Approximate values: calculated results with some random noise added.

System: the Al0.375In0.625As–In0.8125Al0.1875As0.9375Sb0.0625 heterointerface, strained to In0.0625Ga0.9375Sb (001); functional: approximate HSE06+SOC; barrier height for holes going from In0.625Al0.375As to In0.8125Al0.1875As0.9375Sb0.0625: -0.19 eV.
The approximate r²SCAN+rVV10 with HSE06 band edges functional places the barrier height for electrons going from SnS to CH for the 2D heterostructure CH/SnS at 1.69 eV.
Using approximate r²SCAN+rVV10, we find that the interfacial work of separation for PbTe (100) [Fm-3m] on a ScAlCO (01-12) [R-3m] substrate is 0.9 J/m2.
The approximate HSE06 binding energy of the complex for neutral pair from neutral constituents (positive if bound) for a substitutional Ge impurity adjacent to a Ni interstitial defect in diamond cubic silicon (remark: Ge_Si–Ni_i(0) is lower with its parts further apart) is -0.4 eV.
The predicted solute–vacancy binding energy Eb (Eb > 0 for attraction) for diffusion of the Re_Pt-V_Pt complex in Pt (platinum) (Fm-3m, No. 225, fcc), using approximate r2SCAN, is about 0.14 eV.
Result for the Ir2Si/Si (110) contact, with interfacial Pt (remark: this method failed its lab check), approximate r²SCAN with HSE06 band edges level, φBn: 1.0 eV.
Note that the approximate HSE06+SOC barrier height for electrons going from InAs to In0.6875Ga0.3125As0.6875P0.3125 for InAs/In0.6875Ga0.3125As0.6875P0.3125 on In0.8125Al0.1875As(001) is about 0.04 eV.
For a system consisting of R-3m PdCoO2(01-12) on P21/c NdPO4(010) (remark: this method failed a lab check: a barrier's change between two metals on one substrate; 4f levels left out), the approximate r²SCAN+rVV10 with HSE06 band edges φBn is 4.4 eV.
The approximate r2SCAN result for the impurity energy at the interface relative to the Si interior of substitutional Tl on Ge or Si sites at the Si0.5Ge0.5/Si(001) interface (0.84×10¹⁴ per cm²) (remark: the alloy is an ordered stand-in) is about -0.19 eV.
If approximate r2SCAN is used for Fe_Ga or Fe_In at the In0.25Ga0.75N/GaN(0001) interface (2.85×10¹⁴ per cm²) (remark: a nearly equal site gives another shift), the resulting segregation energy E_seg from the GaN interior is -0.14 eV.
Note on interstitial Cr (Cr_i) diffusion in ordered Hf0.5Zr0.5O2 (Pc, No. 7, ordered ferroelectric, +3 charge state, unpaired electrons: 3): upper bound to the energy barrier for migration in three dimensions with approximate r2SCAN is about 3.62 eV.
Modelling a Ca vacancy adjacent to a H interstitial defect in alpha-calcium fluoride (remark: v_Ca–H_i(-3) may not be converged) with approximate HSE06, one finds that the metastable (2-/3-) charge transition level above the VBM is 6.8 eV.
For a Na substitutional on Ca adjacent to a Na substitutional on Ca in CaF2 (calcium fluoride) (Fm-3m, No. 225), the binding energy of the complex for neutral pair from neutral constituents (positive if bound) expected from approximate HSE06 is 0.1 eV.
